Surrogate-model predictions

[ML-predicted r2SCAN+rVV10] CuZn(110) on Ga2O3(11−20) (corundum structure) (remark: this method failed a lab check: a work of adhesion's change between two substrates): work of interfacial separation per unit area = 1.5 J m-2
[ML-predicted r2SCAN+rVV10] Fd-3m LaRh2(111) on Pm-3m HoTl(111): interface separation energy = 3.1 J m-2
[ML-predicted r2SCAN+rVV10] orthorhombic copper monotelluride (001) on a tetragonal ditungsten boride (001) substrate: interface separation energy = 2.3 J m-2
[ML-predicted r2SCAN+rVV10] cubic bismuth silicon oxide (110) on a monoclinic hafnium trisulfide (001) substrate: interface separation energy = 0.3 J m-2
[ML-predicted r2SCAN+rVV10] cubic LaMg2 (111) on an orthorhombic barium carbonate (001) substrate (remark: this method failed a lab check: work of separation): interface separation energy = 0.9 J m-2
[ML-predicted r2SCAN+rVV10] tetragonal platinum manganese (001) on a cubic sodium (100) substrate: interface separation energy = 1.7 J m-2
[ML-predicted r2SCAN+rVV10] rhombohedral strontium cyanamide (11-20) on an orthorhombic beryllium silicon nitride (010) substrate: interface separation energy = 1.4 J m-2
[ML-predicted r2SCAN+rVV10] tetragonal germanium dioxide (100) on a trigonal BaMg2P2 (10-11) substrate: interface separation energy = 0.8 J m-2
[ML-predicted r2SCAN+rVV10] tetragonal dihafnium silicide (101) on an orthorhombic ZrPtGe (001) substrate: interface separation energy = 4 J m-2
[ML-predicted r2SCAN+rVV10] cubic nickel (100) on a rhombohedral zinc metatitanate (0001) substrate (remark: this method failed a lab check: work of separation): interface separation energy = 1.2 J m-2
[ML-predicted r2SCAN+rVV10] Fd-3m LiZn(111) on Pmmn Cu3Sn(100): interface separation energy = 1.6 J m-2
[ML-predicted r2SCAN+rVV10] copper (001) on top of X2 oxyorthosilicate-type yttrium orthosilicate (001) (remark: this method failed a lab check: a work of adhesion's change between two substrates): work of interfacial separation per unit area = 1 J m-2
[ML-predicted r2SCAN+rVV10] tantalum (110) on top of N-ended tantalum nitride (11−21) (ε-TaN type) (remark: this method has passed no lab check, and failed one on pairs that react): work of interfacial separation per unit area = 4.6 J m-2
[ML-predicted r2SCAN+rVV10] hexagonal YCuO2 (11-20) on a cubic indium phosphide (100) substrate: interface separation energy = 1.3 J m-2
[ML-predicted r2SCAN+rVV10] Fd-3m Ti2C(110) on Cmcm Fe3Al2Si4(010): interface separation energy = 4.3 J m-2
[ML-predicted r2SCAN+rVV10] cubic dititanium carbide (111) on a cubic PtAl (111) substrate: interface separation energy = 4.6 J m-2